Q: What does ML-HSE06 give for N at the Se position in orthorhombic BaLaAuSeS2 (Cmcm, #63) (remark: further charges may be stable)?
A: The ε(-1/0) − E_v is 0.51 eV.

Task: estimate the ML-HSE06 result for Se at the O position in orthorhombic AlNbO4 (aluminum niobium oxide) (Ibam, #72) (remark: further charges may be stable).
Answer: ε(-1/0) − E_v 4.69 eV

Task: estimate the ML-r²SCAN with HSE06 band edges result for S on F's site in LuInF6 (R-3) (remark: further charges may be stable).
Answer: ε(-1/0) − E_v 5.31 eV

Task: estimate the ML-r²SCAN with HSE06 band edges result for Sc on Si's site in Sc2SiGeO4 (P-1) (remark: further charges may be stable).
Answer: ε(-1/0) − E_v 0.40 eV